Ca<sub>8</sub>ZnCdAg (space group C2/m)
functional: ML-r2SCAN meta-GGA
quasi-static Q<sub>LSPR</sub> (−ε<sub>1</sub>/ε<sub>2</sub>) at 633 nm: 1.61

ordered Mg<sub>2.5</sub>Zn<sub>0.5</sub>Au (space group Pbam)
functional: ML-r2SCAN meta-GGA
quasi-static Q<sub>LSPR</sub> (−ε<sub>1</sub>/ε<sub>2</sub>) at 633 nm: 1.73

Mg<sub>4</sub>Cu<sub>2</sub>Ga<sub>5</sub> (space group P2/m)
functional: ML-r2SCAN meta-GGA
quasi-static Q<sub>LSPR</sub> (−ε<sub>1</sub>/ε<sub>2</sub>) at 633 nm: 1.38

LiPdAl2 (space group Fm-3m)
functional: ML-r2SCAN meta-GGA
quasi-static Q<sub>LSPR</sub> (−ε<sub>1</sub>/ε<sub>2</sub>) at 633 nm: 0.72

Sc<sub>14</sub>Mn<sub>3</sub>Si<sub>7</sub>Pd<sub>7</sub>Rh<sub>7</sub> (space group Cmce)
functional: ML-r2SCAN meta-GGA
quasi-static Q<sub>LSPR</sub> (−ε<sub>1</sub>/ε<sub>2</sub>) at 633 nm: 0.02

La3MgPd8 (space group R3m)
functional: ML-r2SCAN meta-GGA
quasi-static Q<sub>LSPR</sub> (−ε<sub>1</sub>/ε<sub>2</sub>) at 633 nm: 0.04

Y<sub>6</sub>Cu<sub>5</sub>Pd (space group Cmmm)
functional: ML-r2SCAN meta-GGA
quasi-static Q<sub>LSPR</sub> (−ε<sub>1</sub>/ε<sub>2</sub>) at 633 nm: 0.59

YZrGa4 (space group P-6m2)
functional: ML-r2SCAN meta-GGA
quasi-static Q<sub>LSPR</sub> (−ε<sub>1</sub>/ε<sub>2</sub>) at 633 nm: 0.01

Cu6Au5Bi (space group Immm)
functional: ML-r2SCAN meta-GGA
quasi-static Q<sub>LSPR</sub> (−ε<sub>1</sub>/ε<sub>2</sub>) at 633 nm: 1.07

Sr<sub>8</sub>MnAg<sub>2</sub> (space group C2/m)
functional: ML-r2SCAN meta-GGA
quasi-static Q<sub>LSPR</sub> (−ε<sub>1</sub>/ε<sub>2</sub>) at 633 nm: 0.97

Sc<sub>2</sub>In<sub>5</sub> (space group C2/c)
functional: ML-r2SCAN meta-GGA
quasi-static Q<sub>LSPR</sub> (−ε<sub>1</sub>/ε<sub>2</sub>) at 633 nm: 0.31

Ba4La4Ag2Pd3Pt3 (space group P1)
functional: ML-r2SCAN meta-GGA
quasi-static Q<sub>LSPR</sub> (−ε<sub>1</sub>/ε<sub>2</sub>) at 633 nm: 0.14